WZrNiMg amorphous alloy (atomic ratio W:Zr:Ni:Mg = 34:26:25:15); ML-r²SCAN (remark: a learned potential made the glass); mass per unit volume: 10.22 g/cm^3
ZrIr$_2$ on an AlGaN$_2$ (10$\bar{1}$0) substrate; ML-r2SCAN with HSE06 band edges (remark: this method failed a lab check); Φ$_{Bn}$: 2.02 eV
Tm$_{10}$Ge$_3$Sb$_3$ [#189]; ML-r2SCAN+rVV10 (remark: 4f levels left out); estimated energy band gap: 0.00 eV
ZnSiN$_2$ [#33], point defect Pm$_{\mathrm{Zn}}$; ML-r2SCAN with HSE06 band edges (remark: further charges may be stable; 4f levels left out); ε(+/0) − E$_v$: 4.55 eV
YCl$_3$ [#165], point defect Cl$_{\mathrm{i}}$; ML-HSE (remark: further charges may be stable); acceptor ionization energy (0/-): 2.04 eV
Tl$_2$HoSbSe$_4$ [#166]; ML-HSE (remark: 4f levels left out); estimated energy band gap: 0.73 eV
a-Dy$_{0.8}$Nb$_{0.2}$O$_{1.7}$/1L-MoS$_2$; ML-r2SCAN with hybrid band edges (remark: a learned potential made the glass; this method failed a lab check; 4f levels left out); electron barrier height: 2.88 eV
a-Si–Mg–Na–O (29.2 at.% Si, 4 at.% Mg, 2.9 at.% Na and 63.9 at.% O); ML-r2SCAN+rVV10 (remark: a learned potential made the glass); mass per unit volume: 2.32 g/cm^3
Rh$_2$O$_3$ [#60], point defect Co$_{\mathrm{i}}$; ML-r2SCAN with HSE06 band edges (remark: further charges may be stable); ε(+/0) − E$_v$: 1.99 eV
(0001) Fe$_7$Ta$_3$O$_{18}$ surface [#149]; an ML model of the study of adsorption in HSE06+D4 (starting from r2SCAN's structures); E$_{ads}$ of NH$_3$ (HSE06+D4): -1.45 eV
Yb$_3$Ge$_5$ on a β-Ga$_2$O$_3$ (001) substrate; ML-r²SCAN; specific interface energy γ$_i$: -1.65 J m-2
Cd$_3$O [#162]; ML-r²SCAN; ρ(300 K): 24.2 uOhm cm
Ni9Ag2Hg2LaSb2 [Cmmm]; ML-r²SCAN; formation enthalpy: -0.10 eV/atom
Fe$_5$Zn$_2$In$_5$ [#31]; ML-r2SCAN+rVV10; estimated energy band gap: 0.00 eV
Ba$_2$Si$_3$ [#63]; ML-r²SCAN; modulus of rigidity: 25.3 GPa
(11$\bar{1}$) SrCu(PO$_4$)$_2$ surface [#12], from the bulk band edges; ML-HSE; ionization energy: 8.70 eV
Ca$_8$HfTi$_7$O$_{24}$ [#107]; ML-HSE; electronic contribution to the dielectric constant: 4.70
AgZnInSe$_3$ [#8], point defect In$_{\mathrm{Zn}}$; ML-r2SCAN+rVV10 with HSE06 band edges (remark: further charges may be stable); ε(+/0) − E$_v$: 0.92 eV
Mg [Fm-3m], dilute Ga solute; ML-r²SCAN; enthalpy of solution from the pure element: -0.29 eV
a-GeSiSbTe (atomic ratio Ge:Si:Sb:Te = 6:18:9:67); ML-r²SCAN (remark: a learned potential made the glass); static dielectric constant ε$_0$: 18.1
Ni(001) on ZnF2(110) (rutile structure); ML-r2SCAN+rVV10 (remark: this method failed a lab check); reversible work per unit area to separate the interface into two free surfaces: 1.00 J m-2
Mg$_2$CuZn$_2$ [#15]; ML-r²SCAN; estimated energy band gap: 0.00 eV
Rb2AgCl3 [P3]; ML-r2SCAN and r2SCAN+rVV10; static dielectric constant ε$_0$: 5.59
tetragonal ZrO$_2$ (100)/orthorhombic P (010) heterointerface; ML-r2SCAN+rVV10 with HSE06 band edges; VBO (ZrO$_2$ relative to P): -2.39 eV
Ba$_{13}$Sr$_9$Ca$_8$ [#166]; ML-r²SCAN; B$_0$: 10.8 GPa
amorphous As19Se55Li8S18; ML-r2SCAN+rVV10 (remark: a learned potential made the glass); mass per unit volume: 3.95 g/cm^3
Sr3Fe2O8 [R-3m], (01-15) surface, from the bulk band edges; ML-r2SCAN+U; ionization energy: 5.77 eV
MoO3 [P-1], O vacancy; ML-DD-RSH-CAM (remark: further charges may be stable); ε(+/0) − E$_v$: 3.71 eV
Zn2CoN2O8 [Cmce]; ML-r2SCAN+U; modulus of rigidity: 34.8 GPa
trigonal BaMg$_2$As$_2$ (0001)/orthorhombic YBO$_3$ (100) heterointerface; ML-r2SCAN+rVV10 with HSE06 band edges; VBO (BaMg$_2$As$_2$ relative to YBO$_3$): 3.73 eV
Tm2PbSe4 [Pnma, orthorhombic]; ML-r2SCAN+rVV10 (remark: 4f levels left out); estimated energy band gap: 2.16 eV
Cd$_2$GaAl$_3$Te$_4$S$_4$ [#6]; ML-r2SCAN+rVV10; formation enthalpy: -0.75 eV/atom